ML-r2SCAN+rVV10 with HSE06 band edges predicts that Pt3Ge2(100) (Pnma)/LaSF(001) (P4/nmm) (remark: this method failed a lab check) has an n-type SBH of 0.05 eV.
ML-r2SCAN and r2SCAN+rVV10 predicts that triclinic Mo2 O15 Pt1 Se1 Zr2 [P1] has a static dielectric constant of 13.1.
ML-r2SCAN+rVV10 predicts that tetragonal Ge2 Sn1 Sr2 [P4/mbm] has a shear modulus of 27.9 GPa.
ML-r2SCAN meta-GGA predicts that amorphous Mo55B35Hf10 oxynitride with 54% N (remark: a learned potential made the glass) has a static k value of 17.1.
ML-r2SCAN+rVV10 predicts that LaBNH glass (atomic ratio La:B:N:H = 10:15:24:51, ρ = 1.727 g/cm³) (remark: a learned potential made the glass) has a per-atom formation energy of -0.85 eV atom⁻¹.
ML-r2SCAN meta-GGA gives the (111) surface plane of cubic Fe1 Ge1 Li1 Mn1 [F-43m] a surface energy per unit area of 1.11 J/m2.
ML-r2SCAN meta-GGA gives an YB2 contact on ZnS(001) an interface energy of -0.28 J/m2.
ML-r2SCAN meta-GGA gives orthorhombic Cs7 Pb8 Rb1 Sb7 Sn1 [C222] an ε_inf of 9.4.
ML-r2SCAN+rVV10, without spin-orbit coupling, over all directions gives monoclinic Ac1 La2 Se6 Tl3 [C2/m] an effective mass of electrons of 1.23 m_e.
ML-r2SCAN meta-GGA gives hexagonal Nb3 P4 Zr1 [P-6m2] a bulk elastic modulus of 175 GPa.
ML-HSE06 + spin-orbit coupling gives the Al0.0625Ga0.9375As0.1875Sb0.8125/InAlAs (In fraction 0.5625) heterojunction, pseudomorphic on Al0.125Ga0.875As0.75Sb0.25(001) (remark: this method failed a lab check) a conduction band discontinuity ΔEc (positive if higher in the second layer) of -0.33 eV.
ML-HSE06 + spin-orbit coupling predicts that ZnTe/MgS0.625Te0.375 on GaSb(001) (remark: this method failed a lab check) has a conduction band discontinuity ΔEc (positive if higher in the second layer) of -0.06 eV.
ML-r2SCAN+rVV10 predicts that the neutral Se vacancy (VSe) in rhombohedral As3 P1 Sc8 Se4 [R-3m] (Se-rich) has an energy of formation of 4.46 eV.
ML-r2SCAN+rVV10 gives the (331) surface plane of cubic Au1 Fe4 Ta1 [F-43m] an E_vac − EF of 4.40 eV.
ML-HSE06 hybrid DFT gives the (10-2) surface of K4Ca3FeNi2F16 [P1] (from the bulk band edges) an E_vac − E_VBM of 4.81 eV.
ML-r2SCAN meta-GGA predicts that Mg4Pd15Sn [P4/mmm] has a formation energy from the elements of -0.46 eV atom⁻¹.
ML-r2SCAN with hybrid band edges gives the a-Nb0.8Al0.2O2.3/4H-SiC interface (remark: a learned potential made the glass; this method failed a lab check) a conduction band offset (insulator relative to the semiconductor) of -0.16 eV.
ML-r2SCAN+rVV10 predicts that monoclinic Bi7 Ge8 S1 Sc1 Se7 [C2/m] (remark: without LO-TO splitting) has a maximum zone-center phonon frequency (no LO-TO splitting) of 267 cm⁻¹.
ML-r2SCAN meta-GGA predicts that the (11-1) surface plane of monoclinic C6 Co1 Hf2 Li1 N6 [P2_1/c] (from the bulk band edges) has an E_vac − E_VBM of 6.31 eV.
ML-r2SCAN with HSE06 band edges predicts that a Ti3Ga contact on H-terminated diamond(110) (remark: this method failed a lab check) has an n-type SBH of 4.91 eV.
ML-HSE06 hybrid DFT predicts that an Al-on-Zn substitution (AlZn) in orthorhombic S3 Se1 Zn4 [Pmn2_1] (remark: further charges may be stable) has a (+1/0) defect level above the top of the valence band of 3.14 eV.
ML-DD-RSH-CAM gives interstitial Nb (Nb_i) in trigonal Ba3 Nb2 O9 Pd1 [P-3m1] (remark: further charges may be stable) a (+1/0) defect level above the top of the valence band of 3.10 eV.
ML-r2SCAN meta-GGA predicts that the (107) surface plane of tetragonal B2 N3 Ni2 Ti3 [I4/mmm] has an E_vac − EF of 3.66 eV.
ML-r2SCAN+rVV10 gives the CaHCl(001) (P4/nmm)/MoS2(0001) (P6_3/mmc) interface (remark: this method failed a lab check) a work of separation of 0.24 J/m2.
ML-r2SCAN+U and HSE06 gives monoclinic O6 Pd1 Te2 [P2_1/c] an ε_inf of 5.03.
ML-r2SCAN meta-GGA predicts that orthorhombic Pd1 Pt2 Zn1 [Cmmm] has an estimated bandgap energy of 0.00 eV.
ML-r2SCAN meta-GGA gives Ag2TcBr6 [P-31m] a bulk elastic modulus of 22.1 GPa.
ML-r2SCAN on a learned potential's paths predicts that migration of the P vacancy in monoclinic iron tetraphosphide [C2/c] (path: the easiest) has a migration barrier of 1.25 eV.
ML-r2SCAN+rVV10 gives the neutral S vacancy (VS) in monoclinic Cu1 Mn1 S1 [C2/m] (S-rich) an energy of formation of 2.96 eV.
ML-r2SCAN meta-GGA predicts that Mg6CrN5 [P63/mcm] has a formation energy from the elements of -0.81 eV atom⁻¹.
ML-HSE06 hybrid DFT gives monoclinic Ni2 Se3 Te1 Zn2 [C2] an estimated bandgap energy of 1.04 eV.
ML-r2SCAN meta-GGA predicts that the neutral Cd vacancy (VCd) in orthorhombic Ca1 Cd5 Zn2 [Immm] (Cd-rich) has an energy of formation of 0.49 eV.